Machine-learning estimates, not calculations

- zinc blende BN, vacancy-mediated cadmium diffusion on the boron sublattice, net charge -4: ML-estimated r2SCAN meta-GGA migration barrier 3.24 eV
- zinc blende InP, zinc-fluorine pair (Zn_In–F_i): ML-estimated HSE06 hybrid DFT E_b (E_F = E_v + E_g/2, positive means attraction) -0.08 eV
- Ni (space group Fm-3m), F migration by the vacancy mechanism, fcc, on Ni's site, paired with a vacancy of Ni: surrogate r2SCAN meta-GGA migration barrier 0.98 eV
- β-Ga2O3 (space group C2/m), Li on Ga's site next to interstitial F: ML-estimated HSE06 hybrid DFT E_b (neutral pair from neutral constituents, positive means attraction) 1.58 eV
- diamond cubic Si (space group Fd-3m), Au on Si's site next to Re on Si's site: surrogate HSE06 hybrid DFT (remark: shallow levels aren't counted) charge-state transition level (+2/+1) referenced to the VBM 0.38 eV
- β-Si3N4, carbon-scandium pair (CN–ScSi): ML-estimated HSE06 hybrid DFT (remark: shallow levels aren't counted) charge-state transition level (+3/+2) referenced to the VBM 0.05 eV
- C (space group Fd-3m), pair made of a substitutional vanadium dopant and a cobalt interstitial: ML-estimated HSE06 hybrid DFT E_b (p-type limit, E_F = E_v, positive means attraction) -0.4 eV
- Al2O3 (space group R-3c), Ta migration by the interstitial mechanism, corundum, charge +3: surrogate r2SCAN meta-GGA migration barrier 3.34 eV